Estimates from a network trained on simulations for real and hypothetical materials (not first-principles results)

ML-r²SCAN with HSE06 band edges gives a Lu$_3$Si$_5$ contact on GaN(10$\bar{1}$0) (remark: this method failed a lab check) an E$_c$ − E$_F$ at the interface of 0.6 eV.
ML-r²SCAN with HSE06 band edges predicts that ZrH on ZnO(10-10) (remark: this method failed a lab check) has an E$_c$ − E$_F$ at the interface of -0.1 eV.
ML-r²SCAN with HSE06 band edges gives a Zr$_6$FeAl$_2$ contact on AlGaSb$_2$(110) (remark: this method failed a lab check) an E$_c$ − E$_F$ at the interface of 0.3 eV.
ML-r²SCAN with HSE06 band edges gives a HfOs contact on Si(110), with interfacial La (remark: this method failed a lab check) an E$_c$ − E$_F$ at the interface of 0.4 eV.
ML-r²SCAN with HSE06 band edges gives a PdTe contact on Si(111), with interfacial S (remark: this method failed a lab check) an E$_c$ − E$_F$ at the interface of 0.5 eV.
ML-r²SCAN with HSE06 band edges predicts that PtSn2 on AlSb(001) (remark: this method failed a lab check) has an E$_c$ − E$_F$ at the interface of 1.0 eV.
ML-r²SCAN with HSE06 band edges gives a La$_2$Ni$_3$ contact on AlGaN$_2$(000$\bar{1}$) (remark: this method failed a lab check) an E$_c$ − E$_F$ at the interface of 2.1 eV.
ML-r²SCAN with HSE06 band edges predicts that a Ti$_2$Pd$_3$ contact on GaAs(110) (remark: this method failed a lab check) has an E$_c$ − E$_F$ at the interface of 0.5 eV.
ML-r²SCAN with HSE06 band edges gives a LaRh$_2$ contact on c-BN(001) (remark: this method failed a lab check) an E$_c$ − E$_F$ at the interface of 3.9 eV.
ML-r²SCAN with HSE06 band edges predicts that a TiS contact on 3C-SiC(001) (remark: this method failed a lab check) has an E$_c$ − E$_F$ at the interface of 0.1 eV.
ML-r²SCAN with HSE06 band edges predicts that a W$_5$Si$_3$ contact on InGaP$_2$(001) (remark: this method failed a lab check) has an E$_c$ − E$_F$ at the interface of 0.8 eV.
ML-r²SCAN with HSE06 band edges gives PtCoO2 on Ge(111) (remark: this method failed a lab check) an E$_c$ − E$_F$ at the interface of 0.4 eV.
ML-r²SCAN with HSE06 band edges predicts that a HfRh contact on β-Ga$_2$O$_3$(001) (remark: this method failed a lab check) has an E$_c$ − E$_F$ at the interface of 0.0 eV.
ML-r²SCAN with HSE06 band edges predicts that a WP$_2$ contact on AlGaSb$_2$(110) (remark: this method failed a lab check) has an E$_c$ − E$_F$ at the interface of 0.4 eV.
ML-r²SCAN with HSE06 band edges predicts that VSn2 on AlN(10-10) (remark: this method failed a lab check) has an E$_c$ − E$_F$ at the interface of 2.4 eV.
ML-r²SCAN with HSE06 band edges gives V2B3 on H-terminated diamond(001) (remark: this method failed a lab check) an E$_c$ − E$_F$ at the interface of 4.9 eV.